Estimates from a network trained on simulations for known or invented materials (not first-principles results).

Q: What does ML-r2SCAN meta-GGA give for GaBiSrO5 (C2/c)?
A: The mh is 3.16 mₑ.